Surrogate-model predictions

We ran estimated HSE06 on the Mn–Sr complex (Mn$_\text{i}$–Sr$_\text{Al}$) in α-Al$_2$O$_3$ (remark: shallow levels aren't counted) and found that its (0/-) CTL above the VBM is 5.86 eV. When the Sn–N complex (Sn$_\text{Hf}$–N$_\text{O}$) in monoclinic HfO$_2$ is calculated with ML-estimated HSE06, the binding energy E$_b$ (N$_\text{O}$[3+] + Sn$_\text{Hf}$[0] → (N$_\text{O}$-Sn$_\text{Hf}$)[3+], positive if bound) is 0.59 eV. When the Ba–vacancy pair moving on the Ta sublattice in bcc Ta is calculated with ML-predicted r²SCAN, the migration barrier is 1.42 eV. We ran surrogate HSE06 on the Ni–Ge complex (Ni$_\text{i}$–Ge$_\text{W}$) in 2H-WSe$_2$ and found that its binding energy E$_b$ (Ge$_\text{W}$[-] + Ni$_\text{i}$[+] → (Ge$_\text{W}$-Ni$_\text{i}$)[0], positive if bound) is 0.74 eV. When migration of the Si interstitial in monoclinic ZrO$_2$ (charge state +2) is calculated with ML-HSE06, the migration barrier is 2.58 eV. We ran ML-predicted r²SCAN on the Y–vacancy pair moving on the B sublattice in zinc-blende BAs (charge state -1) and found that its migration barrier is 3.81 eV. We ran surrogate HSE06 on the Te–Hf complex (Te$_\text{O}$–Hf$_\text{Ge}$) in alpha-quartz GeO$_2$ and found that its binding energy E$_b$ (Hf$_\text{Ge}$[0] + Te$_\text{O}$[3+] → (Hf$_\text{Ge}$-Te$_\text{O}$)[3+], positive if bound) is 1.19 eV. We ran ML-HSE06 on the C–W complex (C$_\text{i}$–W$_\text{In}$) in CuAu-type InGaAs$_2$ (an ordered alloy) (remark: shallow levels aren't counted) and found that its (2+/+) CTL above the VBM is 0.08 eV. When the Ga–F complex (Ga$_\text{C}$–F$_\text{C}$) in diamond (C) is calculated with estimated HSE06 (remark: shallow levels aren't counted), the (0/-) CTL above the VBM is 3.32 eV. We ran surrogate r²SCAN on Cd migration by the vacancy mechanism in SiC (P63mc) (4H, on Si's site, paired with a vacancy of Si, charge -2) and found that its migration barrier is 3.69 eV. When the As–vacancy pair moving on the O sublattice in zircon-type HfSiO$_4$ (charge state +1) is calculated with ML-HSE06, the migration barrier is 2.78 eV. We ran estimated HSE06 on the W–Nb complex (W$_\text{Ti}$–Nb$_\text{Ti}$) in rutile TiO$_2$ (P4$_2$/mnm) and found that its binding energy E$_b$ (Nb$_\text{Ti}$[+] + W$_\text{Ti}$[0] → (Nb$_\text{Ti}$-W$_\text{Ti}$)[+], positive if bound) is 0.08 eV. We ran surrogate HSE06 on the Sr–C complex (Sr$_\text{Ga}$–C$_\text{Ga}$) in wurtzite GaN (P6$_3$mc) (remark: shallow levels aren't counted) and found that its (2+/+) CTL above the VBM is 0.06 eV. When the S–Ag complex (S$_\text{Si}$–Ag$_\text{Si}$) in diamond cubic Si is calculated with surrogate HSE06, the binding energy E$_b$ (Ag$_\text{Si}$[-] + S$_\text{Si}$[0] → (Ag$_\text{Si}$-S$_\text{Si}$)[-], positive if bound) is 2.27 eV. We ran ML-HSE06 on the vacancy–Ni complex (V$_\text{Mo}$–Ni$_\text{Mo}$) in molybdenite (MoS$_2$) (P6$_3$/mmc) and found that its binding energy E$_b$ (Ni$_\text{Mo}$[-] + V$_\text{Mo}$[-] → (Ni$_\text{Mo}$-V$_\text{Mo}$)[2-], positive if bound) is 0.83 eV. We ran surrogate HSE06 on the Sn–Hf complex (Sn$_\text{Si}$–Hf$_\text{Si}$) in β-Si$_3$N$_4$ and found that its binding energy E$_b$ (neutral defects, positive if bound) is -0.1 eV. When the Cl–Nb complex (Cl$_\text{i}$–Nb$_\text{Sn}$) in romarchite (SnO) is calculated with estimated HSE06, the binding energy E$_b$ (Fermi energy at the valence band edge, positive if bound) is 0.17 eV. We ran ML-predicted HSE06 on the vacancy–Be complex (V$_\text{O}$–Be$_\text{Si}$) in α-quartz SiO$_2$ (P3$_2$21) and found that its binding energy E$_b$ (neutral defects, positive if bound) is 5.35 eV. We ran surrogate HSE06 on the Cl–As complex (Cl$_\text{i}$–As$_\text{Ga}$) in zinc-blende GaAs (remark: shallow levels aren't counted) and found that its (+/0) CTL below the CBM is 0.45 eV. When the Cu–Mo complex (Cu$_\text{i}$–Mo$_\text{La}$) in hexagonal La$_2$O$_3$ is calculated with ML-estimated HSE06 (remark: shallow levels aren't counted), the (2-/3-) CTL above the VBM is 4.91 eV. We ran ML-predicted HSE06 on the Hf–Ge complex (Hf$_\text{Zr}$–Ge$_\text{Zr}$) in zircon-type ZrSiO$_4$ and found that its binding energy E$_b$ (Ge$_\text{Zr}$[2-] + Hf$_\text{Zr}$[0] → (Ge$_\text{Zr}$-Hf$_\text{Zr}$)[2-], positive if bound) is 0.11 eV. When Ti migration by the vacancy mechanism in ZnS (F-43m) (zinc-blende, on Zn's site, paired with a vacancy of Zn, charge -2) is calculated with estimated r²SCAN, the migration barrier is 1.5 eV. When the Ga–C complex (Ga$_\text{i}$–C$_\text{i}$) in beta-Ga$_2$O$_3$ is calculated with surrogate HSE06 (remark: shallow levels aren't counted), the (3+/+) CTL above the VBM is 3.37 eV. We ran ML-r²SCAN on vanadium migration by the interstitial mechanism in Ge (Fd-3m) (diamond-cubic, charge 0) and found that its migration barrier is 0.9 eV. We ran estimated r²SCAN on the F–vacancy pair moving on the Se sublattice in zinc-blende ZnSe (charge state -1) and found that its migration barrier is 2.34 eV. When the Li–Fe complex (Li$_\text{In}$–Fe$_\text{Ga}$) in InGaZnO$_4$ (P2/m) (an ordered alloy) is calculated with ML-estimated HSE06 (remark: shallow levels aren't counted), the (0/-) CTL above the VBM is 0.78 eV. When migration of the As interstitial in cuprite Cu$_2$O (charge state +5) is calculated with ML-r²SCAN, the migration barrier is 1.26 eV. When the vacancy–Mn complex (V$_\text{Al}$–Mn$_\text{Al}$) in wurtzite AlN (P6$_3$mc) is calculated with surrogate HSE06, the binding energy E$_b$ (Mn$_\text{Al}$[0] + V$_\text{Al}$[-] → (Mn$_\text{Al}$-V$_\text{Al}$)[-], positive if bound) is 0.83 eV. We ran ML-HSE06 on the Zr–O complex (Zr$_\text{i}$–O$_\text{i}$) in HfZrO$_4$ (Pc) (an ordered alloy) and found that its binding energy E$_b$ (O$_\text{i}$[2-] + Zr$_\text{i}$[+] → (O$_\text{i}$-Zr$_\text{i}$)[-], positive if bound) is 0.87 eV. We ran ML-predicted r²SCAN on migration of the S interstitial in orthorhombic YF$_3$ (charge state 0) and found that its migration barrier is 0.67 eV. We ran estimated HSE06 on the Ti–Mo complex (Ti$_\text{In}$–Mo$_\text{In}$) in bixbyite In$_2$O$_3$ (remark: shallow levels aren't counted) and found that its (3+/2+) CTL above the VBM is 2.07 eV.